Learned estimates of DFT results for possibly hypothetical materials (not simulated directly)

When an amorphous SiO2/HfO2 stack with an oxide layer whose cations are 50% calcium and 50% indium is calculated with ML-DFT-r2SCAN (remark: a learned potential made the glass; this method failed a lab check; the HfO2 is largely crystalline), the threshold shift is -0.582 V.
When an amorphous SiO2/HfO2 stack with an oxide layer whose cations are 75% strontium and 25% holmium is calculated with ML-DFT-r2SCAN (remark: a learned potential made the glass; this method failed a lab check; the HfO2 is largely crystalline), the threshold shift is -0.992 V.